Crystal  Symmetry  Case  Theory  Formation enthalpy [eV]
silver magnesium aluminum sulfide (AgMg2AlS4)  I-42m  neutral Ag monovacancy, Ag-rich  ML-r²SCAN  1.69
La9Cu12Ni6Ru2Pt9  P-62m  neutral Pt vacancy, Pt-rich  ML-r²SCAN  1.66
intermetallic FePt3Ni2  P4/mmm  neutral Fe monovacancy, Fe-rich  ML-r²SCAN  1.56
copper cadmium germanium sulfide  Pmn21  neutral S monovacancy, S-rich  ML-r²SCAN  2.12